Estimates from a network trained on simulations (not simulated directly).

- ScNiGa (P6₃/mmc): ML-r²SCAN dip reflectivity R_dip 45.0 %
- MgZr₃Si (Pm-3m): ML-r²SCAN dip reflectivity R_dip 47.2 %